Estimated by a model fitted to DFT

{"compound": "hafnium dioxide (HfO₂)", "space_group": "Pca2₁, no. 29", "system": "titanium-tungsten pair (Ti_Hf–W_Hf)", "method": "ML-predicted HSE", "association energy (energy cost of separating the pair) for (Ti_Hf–W_Hf)⁺ formed from Ti_Hf⁰ + W_Hf⁺ [eV]": 0.19}